Surrogate-model predictions for real and hypothetical materials (not simulated directly):

ML-r²SCAN+rVV10 run on WGeAsS glass (atomic ratio W:Ge:As:S = 22:27:20:31) (remark: a learned potential made the glass) finished: density (d) = 6.21 g/cc
ML-DFT-r2SCAN run on non-crystalline FeCoBP (atomic ratio Fe:Co:B:P = 50:17:11:22) (remark: a learned potential made the glass) finished: density (d) = 7.00 g/cc
ML-r²SCAN+rVV10 run on amorphous Al57B33Zn10 oxide (remark: a learned potential made the glass) finished: density (d) = 2.98 g/cc
ML-r²SCAN+rVV10 run on Hf–Ti–Zr–Al–O glass (18.3 at.% Hf, 9.1 at.% Ti, 3.4 at.% Zr, 3 at.% Al and 66.2 at.% O) (remark: a learned potential made the glass) finished: density (d) = 7.23 g/cc
ML-r²SCAN+rVV10 run on amorphous In39Se34S13Te14 (remark: a learned potential made the glass) finished: density (d) = 5.39 g/cc
ML-r²SCAN+rVV10 run on Zr–Ge–B–O glass (15.9 at.% Zr, 14.6 at.% Ge, 3.4 at.% B and 66.1 at.% O) (remark: a learned potential made the glass) finished: density (d) = 4.61 g/cc
ML-r²SCAN+rVV10 run on amorphous Ti44Ni35Si21 oxide (remark: a learned potential made the glass) finished: density (d) = 3.88 g/cc
ML-r²SCAN+rVV10 run on B38La2O60 glass (remark: a learned potential made the glass) finished: density (d) = 2.24 g/cc
ML-DFT-r2SCAN run on amorphous Zr73Hf8P19 (remark: a learned potential made the glass) finished: density (d) = 6.87 g/cc
ML-r²SCAN+rVV10 run on InGeAsSe glass (atomic ratio In:Ge:As:Se = 8:9:45:38) (remark: a learned potential made the glass) finished: density (d) = 4.79 g/cc
ML-r²SCAN+rVV10 run on amorphous La70Si13Ti12Bi5 oxide (remark: a learned potential made the glass) finished: density (d) = 5.84 g/cc
ML-r²SCAN+rVV10 run on Ba–Sn–B–O glass (32.7 at.% Ba, 8.9 at.% Sn, 3.1 at.% B and 55.3 at.% O) (remark: a learned potential made the glass) finished: density (d) = 5.55 g/cc
ML-r²SCAN+rVV10 run on Pb–Al–Bi–O glass (19.3 at.% Pb, 18.4 at.% Al, 6.1 at.% Bi and 56.1 at.% O) (remark: a learned potential made the glass) finished: density (d) = 6.65 g/cc
ML-r²SCAN+rVV10 run on amorphous Si67P23Ge10 oxide (remark: a learned potential made the glass) finished: density (d) = 2.45 g/cc
ML-r²SCAN+rVV10 run on Hf–Zr–O–N glass (32 at.% Hf, 2 at.% Zr, 62 at.% O and 4 at.% N) (remark: a learned potential made the glass) finished: density (d) = 9.39 g/cc
ML-r²SCAN+rVV10 run on GeSiTeSe glass (atomic ratio Ge:Si:Te:Se = 17:9:59:15) (remark: a learned potential made the glass) finished: density (d) = 4.93 g/cc